Estimates, from a fitted model

compound | ML-estimated volume per atom [Å³]
Ga3P2H14S15F3, 16.19
trigonal K2Co2Si2O7 (P-3, no. 147), 14.39
BaTm2NiS5, 21.7
AsH6N2F5, 9.66
cubic Pd3Os (Pm-3n, no. 223), 14.39
monoclinic NaH2C3BrO3 (P2_1/c, no. 14), 13.02
EuGe12Ti4, 17.29
Na2Ni2Be3F12, 11.30